# Estimates from a network trained on simulations for materials that may not exist

CoNiP4O14 (space group P-1) by ML-r2SCAN+U → electron effective mass 6.3 electron masses
tetragonal Cs2(N3)I (space group P4/mbm) by ML-r2SCAN+rVV10 → formation energy -0.77 eV per atom
trigonal Zn3Cu4Ag2Ge3S12 (space group P3), temperature: 300 by ML-r2SCAN → mean lattice thermal conductivity with one isotope of each element at 300 K by the Boltzmann equation in r2SCAN 1.50 W/(m K)
cubic AuGeCoGa6 (space group F-43m) by ML-r2SCAN → formation energy -0.08 eV per atom